Machine-learning estimates, not calculations

When B on Hf's site next to interstitial Be in monoclinic HfO2 (P21/c) is calculated with ML-predicted HSE06 (remark: shallow levels aren't counted), the ε(+1/-1) referenced to the valence band edge is 4.34 eV.